Surrogate-model predictions

We ran surrogate HSE on a Fe interstitial defect next to a Mn interstitial defect in diamond cubic Si [Fd-3m, #227] and found that its binding energy (Fe(i)[+] + Mn(i)[+] → (Fe(i)-Mn(i))[2+], positive means attraction) is 0.24 eV.
We ran ML-estimated HSE on Al on In's site next to Se on P's site in zinc-blende InP [F-43m] and found that its binding energy (Fermi energy at mid-gap, positive means attraction) is -0.05 eV.
When substitutional Cl on the P site next to substitutional Cl on the P site in zincblende GaP is calculated with ML-predicted HSE, the binding energy (Cl(P)[+] + Cl(P)[+] → (Cl(P)-Cl(P))[2+], positive means attraction) is 0.57 eV.
We ran ML-HSE on substitutional N on the O site next to substitutional P on the O site in alpha-SnO [P4/nmm, #129] and found that its binding energy (neutral pair from neutral constituents, positive means attraction) is 0.59 eV.
We ran ML-estimated HSE on substitutional Lu on the In site next to substitutional Na on the Zn site in monoclinic ZnGaInO4 [P2/m, #10] (an ordered alloy) and found that its binding energy (neutral pair from neutral constituents, positive means attraction) is 0.1 eV.
When substitutional Ti on the Si site next to a native C interstitial in 4H-SiC is calculated with estimated HSE, the binding energy (Ti(Si)[0] + C(i)[2+] → (Ti(Si)-C(i))[2+], positive means attraction) is 0.91 eV.
We ran ML-HSE on substitutional Y on the Ga site next to a native N interstitial in α-GaN and found that its binding energy (Fermi energy at the valence band edge, positive means attraction) is 0.23 eV.
When substitutional Ba on the Cd site next to substitutional Se on the Te site in zincblende CdTe [F-43m, #216] is calculated with surrogate HSE, the binding energy (Ba(Cd)[0] + Se(Te)[0] → (Ba(Cd)-Se(Te))[0], positive means attraction) is 0.31 eV.
We ran ML-estimated HSE on substitutional Ti on the Y site next to a vacant Y site in bixbyite Y2O3 and found that its binding energy (Ti(Y)[0] + Va(Y)[3-] → (Ti(Y)-Va(Y))[3-], positive means attraction) is 0.42 eV.
When Zn at a substitutional site next to a Li interstitial defect in α-Ge is calculated with estimated HSE, the binding energy (Zn(Ge)[2-] + Li(i)[+] → (Zn(Ge)-Li(i))[-], positive means attraction) is 0.71 eV.
We ran surrogate HSE on substitutional Mo on the Zn site next to a H interstitial defect in wurtzite ZnO and found that its binding energy (Mo(Zn)[3+] + H(i)[+] → (Mo(Zn)-H(i))[4+], positive means attraction) is -1.44 eV.
We ran surrogate HSE on substitutional Sn on the Si site next to a native Si interstitial in β-Si3N4 and found that its binding energy (Fermi energy at mid-gap, positive means attraction) is 1.48 eV.
We ran estimated HSE on substitutional Cl on the O site next to a vacant N site in sinoite (Si2N2O) and found that its binding energy (Cl(O)[+] + Va(N)[-] → (Cl(O)-Va(N))[0], positive means attraction) is 1.92 eV.
When substitutional P on the Se site next to a Cu interstitial defect in 2H-WSe2 is calculated with ML-predicted HSE, the binding energy (Fermi energy at the valence band edge, positive means attraction) is 0.59 eV.
When substitutional Ga on the Si site next to substitutional Sb on the Si site in low quartz (SiO2) is calculated with ML-estimated HSE, the binding energy (Fermi energy at the valence band edge, positive means attraction) is 0.21 eV.
When substitutional La on the Hf site next to a N interstitial defect in m-HfO2 is calculated with ML-predicted HSE, the binding energy (La(Hf)[-] + N(i)[3+] → (La(Hf)-N(i))[2+], positive means attraction) is 1.22 eV.
We ran surrogate HSE on substitutional P on the O site next to a vacant O site in α-Al2O3 and found that its binding energy (P(O)[-] + Va(O)[-] → (P(O)-Va(O))[2-], positive means attraction) is 0.6 eV.
When N on O's site next to Ti on In's site in bixbyite In2O3 [Ia-3] is calculated with ML-HSE, the binding energy (neutral pair from neutral constituents, positive means attraction) is 1.24 eV.
When substitutional P on the Al site next to a Ni interstitial defect in wurtzite AlN [P63mc, #186] is calculated with ML-estimated HSE, the binding energy (P(Al)[2-] + Ni(i)[0] → (P(Al)-Ni(i))[2-], positive means attraction) is 1.53 eV.
When Be on Zr's site next to interstitial F in ZrSiO4 [I41/amd] is calculated with estimated HSE, the binding energy (Be(Zr)[0] + F(i)[+] → (Be(Zr)-F(i))[+], positive means attraction) is 2.11 eV.
We ran ML-estimated HSE on substitutional N on the O site next to a Cu interstitial defect in anatase (TiO2) and found that its binding energy (N(O)[5+] + Cu(i)[2+] → (N(O)-Cu(i))[7+], positive means attraction) is -0.93 eV.
We ran ML-estimated HSE on substitutional O on the Te site next to a F interstitial defect in zincblende ZnTe and found that its binding energy (O(Te)[0] + F(i)[-] → (O(Te)-F(i))[-], positive means attraction) is 0.42 eV.
We ran ML-predicted HSE on substitutional Na on the Al site next to substitutional Nb on the Al site in rhombohedral AlLaO3 [R-3c, #167] and found that its binding energy (neutral pair from neutral constituents, positive means attraction) is 7.16 eV.
When substitutional B on the Ge site next to substitutional Hf on the Ge site in quartz-type GeO2 is calculated with ML-estimated HSE, the binding energy (Fermi level at the host's own trapped hole's level, positive means attraction) is 0.59 eV.